Rough figures, taken from calculations and perturbed at random.

The table lists the approximate r2SCAN energy of segregation to the interface from within In0.25Ga0.75As for substitutional N on the As site at the In0.25Ga0.75As/GaAs(001) interface (impurity sheet density 0.78×10¹⁴ cm⁻²) as 0.02 eV.
Approximate r2SCAN energy of segregation to the interface from within Si0.75Ge0.25 for bismuth occupying germanium or silicon sites at the interface of silicon grown on (001)-oriented Si0.75Ge0.25 (impurity sheet density 0.83×10¹⁴ cm⁻²) (remark: the alloy is an ordered stand-in): 0.04 eV.
This section concerns substitutional Se on Ge or Si sites at the Si0.75Ge0.25/Si(001) interface (impurity sheet density 0.84×10¹⁴ cm⁻²) (remark: the alloy is an ordered stand-in), whose energy of segregation to the interface from within Si0.75Ge0.25 in approximate r2SCAN is 0.0 eV.
The value we adopt for the approximate HSE06 E(impurity at interface) − E(impurity in bulk Si) of Tl in place of Ge or Si at the interface of Ge on Si(001) (1.69×10¹⁴ per cm²) is -0.53 eV.
Evaluating the E(impurity at interface) − E(impurity in bulk Si) for Se in place of Ge or Si at the interface of Si0.5Ge0.5 on Si(111) (1.95×10¹⁴ per cm²) (remark: the alloy is an ordered stand-in) with approximate r2SCAN gives -0.1 eV.
